Estimates, from a fitted model

# ML-estimated formation enthalpy [eV/atom]; ML-estimated highest phonon frequency [cm⁻¹]; ML-estimated rigidity modulus [GPa]
Fe₄Bi₆O₁₃: -1.36 626 27.9
PdSe3: -0.22 254 19.0
NCl₃: 0.09 995 4.41
Y3IrO7: -2.98 740 72
Al₂₁Pd₈ (I4₁/a): -0.56 374 60
GePt3: -0.40 213 59
RbSmTe₂: -1.60 140 17.1
CrH2: -0.05 1428 71
TbYbO₃ (Pnma): -3.81 616 74
RbTb3Cl4O7: -2.28 841 22.4
MgW₆O₁₃: -2.09 800 90
ZnAg₂I₄: -0.53 160 6.5
CaCu2: -0.13 222 24.4
CaH₄SeO₆: -1.48 2499 16.9
Sr₂In: -0.39 131 10.7
SnAs₃: -0.03 227 24.5